Surrogate-model predictions

ML-estimated r2SCAN+rVV10 gives aluminum(111) in contact with M′-fergusonite-type yttrium tantalate (1̄11) (remark: this method failed a lab check: a work of adhesion's change between two substrates) an interface separation energy of 0.9 J m⁻².